Predictions of a model fitted to DFT

We ran ML-HSE06 on triclinic C14H17BF2N4 (space group No. 2) and found that its estimated bandgap energy is 3.51 eV.
When ScW2C3 (space group P-6m2) is calculated with ML-r²SCAN, the bulk modulus B0 is 309 GPa.
We ran ML-r²SCAN on V3Rh on Si(110), with segregated F and found that its interface energy per unit area is -0.68 J/m^2.
When Mg at the Cu position (MgCu) in orthorhombic BCuSe2 (space group No. 33) is calculated with ML-r²SCAN with HSE06 band edges (remark: further charges may be stable), the trap level Et − Ev (0/-) is 2.15 eV.